# Properties predicted by machine learning (not calculations)

Calculations on Cl_O in Zn4V2O9 (No. 4) (at the defect's most favorable μ limit) with ML-r2SCAN with HSE06 band edges (remark: further charges may be stable) yield a midgap formation energy of 0.8 eV.
Calculations on NbB on Ga2AsSb(110) with ML-DFT-r2SCAN yield an areal energy density of the interface of 1.5 J m⁻².
Calculations on the interface of InP with Ga0.375In0.625As, pseudomorphic on GaAs0.375P0.625(001) with ML-HSE06+SOC (remark: this method failed a lab check) yield a band offset VBM(InP) − VBM(In0.625Ga0.375As) of -0.5 eV.
Calculations on Pt3Ge2(100) [Pnma] grown on ZrGeO4(101) [I41/amd] with ML-r2SCAN+rVV10 (remark: this method failed a lab check) yield an interfacial work of separation of 1.4 J m⁻².
Calculations on Ti3MoIrRu5 (No. 123) with ML-DFT-r2SCAN yield a plasma frequency of 3.7 eV.
With ML-HSE06+SOC, we obtain for Al0.9375Ga0.0625As0.0625P0.9375/Si0.5Ge0.5 on Si0.5Ge0.5(001) (remark: this method failed a lab check) a band offset CBM(Si0.5Ge0.5) − CBM(Al0.9375Ga0.0625As0.0625P0.9375) of 0.3 eV.
With ML-r2SCAN+rVV10 with HSE06 band edges, we obtain for a Bi(01-12) [R-3m] contact on HfS2(0001) [P-3m1] (remark: this method failed a lab check) an n-SBH of 0.2 eV.
With ML-r2SCAN with hybrid band edges, we obtain for amorphous Al0.5Ti0.5O1.5N0.17 on InGaAs2 (remark: a learned potential made the glass; this method failed a lab check) an electron barrier height of 1.8 eV.
Calculations on amorphous Si0.4Ca0.33Y0.27O0.66N0.58 with ML-r2SCAN+rVV10 (remark: a learned potential made the glass) yield a formation energy relative to the pure elements of -2.4 eV/atom.
Calculations on the (1 1 0) LiAmF4 surface (No. 198) (from the bulk band edges) with ML-DFT-HSE06 yield an IP of 7.6 eV.
With ML-r2SCAN+rVV10, we obtain for In2SbSe5 (No. 13) a modulus of elasticity in shear of 12 GPa.
Calculations on amorphous La64Ti18Y18 oxide with ML-r2SCAN+rVV10 (remark: a learned potential made the glass) yield a mass density of 5.7 g/cm3.
With ML-r2SCAN+rVV10, we obtain for the Nb2CS2/ML PdS2 junction an unrelaxed separation energy per unit area of 0.3 J m⁻².
With ML-r2SCAN+rVV10, we obtain for ZrN(100) [Fm-3m] grown on CsAuCl3(001) [I4/mmm] (remark: this method failed a lab check) an interfacial work of separation of 1.4 J m⁻².
With ML-DD-r2SCANH with spin-orbit coupling, we obtain for LiSrCuSnSe4 (I-4) a predicted energy gap of 1.8 eV.
With ML-DFT-r2SCAN, we obtain for the a-HfO2–CoTc interface (remark: a learned potential made the glass; this method failed a lab check) a metal gate effective work function of 4.2 eV.
With ML-r2SCAN+rVV10 with HSE06 band edges, we obtain for a Cu(111) [Fm-3m] contact on CdS(110) [F-43m], coincidence cell 2 (remark: this method failed a lab check) an n-SBH of 0.1 eV.
Calculations on Ba3GaAs3 (Pnma) with ML-r2SCAN+rVV10 yield a hole effective mass mp* of 0.8 m0.
With ML-r2SCAN+rVV10, we obtain for a stack of two MgGa2Se4 monolayers (remark: this method failed a lab check) a work of adhesion of 0.25 J m⁻².
With ML-DFT-HSE06, we obtain for Sb_i in Sb3AsSe3S (No. 8) (remark: further charges may be stable) a (+1/0) charge transition level above the VBM of 0.8 eV.
Calculations on the (01-18) surface of Ho3O2 (R-3m) with ML-DFT-r2SCAN yield a work function of 2.6 eV.
Calculations on CuAuS (No. 63) (temperature: 300) with ML-DFT-r2SCAN yield a direction-averaged phonon thermal conductivity of the isotopically pure crystal at 300 K from the Boltzmann transport equation with r2SCAN of 2.9 W/m·K.
With ML-r2SCAN with HSE06 band edges, we obtain for H_i in CaInF5 (No. 15) (at the defect's most favorable μ limit) (remark: further charges may be stable) a midgap formation energy of 0.0 eV.
With ML-HSE06+SOC, we obtain for the interface of Al0.9375Ga0.0625As0.625Sb0.375 with In0.125Al0.625Ga0.25As0.1875Sb0.8125, pseudomorphic on AlSb(110) (remark: this method failed a lab check) a band offset VBM(Al0.9375Ga0.0625As0.625Sb0.375) − VBM(In0.125Al0.625Ga0.25As0.1875Sb0.8125) of -0.2 eV.
Calculations on Cs3NaU3S8 (No. 166) with ML-r2SCAN+rVV10 yield a hole effective mass mp* of 8 m0.
With ML-r2SCAN+rVV10, we obtain for amorphous W56Ge7As11Sb26 (at.%) (remark: a learned potential made the glass) a Young's modulus E of 99 GPa.
Calculations on the (0001) La2GaFe2Ni4Ge5 surface (No. 143) with ML-RPBE yield a C adsorption energy (RPBE) of 2.7 eV.
With ML-DFT-r2SCAN, we obtain for the (10-1) surface of Si3Pt6In (P21/m) a work function of 4.8 eV.
Calculations on C2H6NiO6 (No. 61) with ML-r2SCAN+U yield a hole effective mass mp* of 9 m0.
Calculations on NbAl3 on ZnS(001) with ML-r2SCAN with HSE06 band edges (remark: this method failed a lab check) yield an n-SBH of 0.9 eV.
Calculations on the (21-34) surface of Ba3MoO6 (R-3) (from the bulk band edges) with ML-DFT-HSE06 yield an IP of 5.0 eV.
With ML-r2SCAN+rVV10 with HSE06 band edges, we obtain for a film of Sb(0001) on YF3(111) (β-YF3 type) an n-SBH of 4.5 eV.